amorphous Ti₀.₇₉As₀.₂₁ by ML-r2SCAN+rVV10 (remark: a learned potential made the glass) -> Young's modulus (Y) 121 GPa
CaPr₂BeO₅ (Pna2₁, No. 33) by ML-DFT (r2SCAN) -> total (electronic + ionic) dielectric constant 23
GaGePSe (P3m1, No. 156) by ML-r2SCAN and r2SCAN+rVV10 -> total (electronic + ionic) dielectric constant 10
CoSiN2 (Pna21) by ML-r2SCAN+rVV10 -> hole mass 4 m_e
amorphous Co₀.₇₈B₀.₁₂P₀.₁ by ML-DFT (r2SCAN) (remark: a learned potential made the glass) -> gravimetric density 8.2 g cm⁻³
Cd₆Cu₁₀Ag₃Pd₈Au₁₂ (P3m1, No. 156) by ML-DFT (r2SCAN) -> E_f -0.2 eV atom⁻¹
monolayer WSi2N4 on ZrSiS by ML-r2SCAN+rVV10 -> unrelaxed work of adhesion 0.3 J/m^2
GeIrTe (P2/m, No. 10) by ML-evGW0 -> predicted Eg 1.0 eV
Pm-3m CsPbBr₃(100) on top of I4/mmm Li₂CN₂(101) by ML-r2SCAN+rVV10 (remark: this method failed a lab check) -> work of interfacial separation 0.4 J/m^2
BaSi2S5 (R-3c), at 300 K by ML-DFT (r2SCAN) -> isotopically pure lattice thermal conductivity 0.9 W/m-K
LuPd₃ (Pm-3m, No. 221), Lu–Pd antisite pair, charge: 0 by ML-DFT (r2SCAN) -> swap energy ΔE_swap for two nearby atoms 2.9 eV
C₁₇H₁₈N₂O₂ (P-1, No. 2) by ML-hybrid DFT (HSE06) -> predicted Eg 3.6 eV
FrGa(SO4)2 (P-3), at 300 K by ML-DFT (r2SCAN) -> isotopically pure lattice thermal conductivity 1.8 W/m-K
Ni₂Be₃Ge (R-3m, No. 166) by ML-DFT (r2SCAN) -> ħω_p (r²SCAN) 5.3 eV
amorphous Zn₀.₅₇Ta₀.₂Ga₀.₁₇Al₀.₀₆O₁.₄₁₅ by ML-r2SCAN+rVV10 (remark: a learned potential made the glass) -> formation energy -2.2 eV atom⁻¹
Bi(01-12)/1L-SnSe₂ junction by ML-r2SCAN+rVV10 with HSE06 band edges (remark: this method failed a lab check) -> barrier height ΦBn 0.1 eV
I4₁/amd Sn(100)/Fm-3m CoO(100) by ML-r2SCAN+rVV10 with HSE06 band edges (remark: this method failed a lab check) -> barrier height ΦBn 2.2 eV
Si₁₅H₂₁FO (P2₁, No. 4) by ML-r2SCAN+rVV10 -> hole mass 4 m_e
CaP7 (P21/c) by ML-DFT (r2SCAN) -> bulk elastic modulus 45 GPa
Ga₀.₉₃₇₅In₀.₀₆₂₅Sb/In₀.₁₂₅Al₀.₃₁₂₅Ga₀.₅₆₂₅As₀.₅₆₂₅Sb₀.₄₃₇₅ heterojunction, coherently strained to (110)-oriented InAs₀.₆₂₅P₀.₃₇₅ by ML-HSE06+SOC (remark: this method failed a lab check) -> valence band lineup (first layer measured from the second layer) 0.5 eV
Al₂Zn₃In₂NiGeSe₁₂ (P1, No. 1) by ML-HSE06+D3 -> predicted Eg 1.8 eV
Nb(110)/1L-α-In₂Se₃ (octahedral In down) junction by ML-r2SCAN+rVV10 with HSE06 band edges (remark: this method failed a lab check) -> barrier height ΦBn 0.4 eV
Sr₄Ni₃O₁₀ (P2₁/c, No. 14) by ML-DFT (r2SCAN) -> electronic dielectric permittivity εel (r2SCAN meta-GGA) 6.6
SiAs (Fm-3m, No. 225) by ML-DFT (r2SCAN) -> room-temperature resistivity 7 μΩ·cm
amorphous Zr₀.₅₇Y₀.₄₃O₁.₇₈₅ by ML-r2SCAN+rVV10 (remark: a learned potential made the glass) -> Young's modulus (Y) 130 GPa
amorphous As95Si5 oxide by ML-r2SCAN+rVV10 (remark: a learned potential made the glass) -> gravimetric density 4.0 g cm⁻³
BaGeRuO₆ (P-31c, No. 163) by ML-r2SCAN and HSE06 -> optical dielectric constant 4.8
Ti2In5 on SiGe(110) by ML-DFT (r2SCAN) -> interface energy E_int 0.8 J/m^2
SrScB₃O₇ (Cmme, No. 67) by ML-DFT (r2SCAN) (remark: without LO-TO splitting) -> highest Γ-point phonon frequency 1208 cm-1
amorphous Si88Ti12 oxynitride with 29% N by ML-DFT (r2SCAN) (remark: a learned potential made the glass) -> formation energy -2.3 eV atom⁻¹
Li₆WO₆ (R-3, No. 148) by an ML model of an optimally tuned hybrid with spin-orbit coupling -> predicted Eg 6.0 eV
Ge₆H₂₃C₆NO₆ (P1, No. 1) by ML-DFT (r2SCAN) -> predicted Eg 4.4 eV